However they are worded, all statements below give machine-learned estimates of the named method's results, not calculations or measurements. Some random noise has been added.

If ML-estimated r²SCAN is used for an interstitial Na atom located at the Si (111)/Pt boundary (remark: an idealized interface), the resulting segregation energy per atom (most stable interface position minus a position inside the semiconductor) is -1.8 eV.
The ML-estimated HSE06 result for the incremental interstitial binding energy of a dopant-vacancy complex of composition Mg4V in diamond cubic Si (Fd-3m) with one Cu atom in an interstitial position attached (remark: all defects neutral) is 2.01 eV.
ML-estimated r²SCAN relaxed separation work for Bi (0001) bonded to NiSi (111) with F at an areal density of 7.9 nm^-2 in between (remark: not checked against measurements): about 0.1 J m-2.
The segregation energy obtained with ML-estimated r²SCAN for the O interstitial located at the Ge (111)/NiSi boundary (remark: an idealized interface) is -0.2 eV.
The neutral-interstitial binding energy obtained with ML-estimated HSE06 for an extra vanadium atom between lattice sites bound to a vacancy decorated with one B on adjacent substitutional sites in Ge is about 4.3 eV.
Question: For an interface between Ni (fcc) and Si (001) containing a single Au interstitial (remark: an idealized interface), what is the segregation energy (minimum dopant energy over interface sites minus its energy within the semiconductor) in ML-estimated r²SCAN? Answer: -3.3 eV.
With exchange and correlation described by ML-estimated HSE06, the binding energy (positive if they attract) (between neutral defects) for a complex of oxygen replacing selenium and barium replacing zinc in zinc-blende SeZn is 1.59 eV.
Evaluating the segregation energy per atom (most stable interface position minus a position inside the semiconductor) for an extra Na atom between lattice sites at an interface site in the Sc5Si3 (Mn5Si3 type)/Ge (001) stack (remark: an idealized interface) with ML-estimated r²SCAN gives -1.23 eV.
